These calculated values have been blurred a little, so none is exact

approximate HSE06 predicts that a nearest-neighbor pair of a Si atom occupying an Al site and C substituting for O in corundum (Al2O3) has a complex binding energy for total charge 0 of 1.33 eV.

approximate HSE06 gives calcium replacing a gallium atom next to sulfur substituting for nitrogen in hexagonal GaN a binding energy (positive if they attract) (Ca_Ga(-1) + S_N(+1) → Ca_Ga–S_N(0)) of 0.52 eV.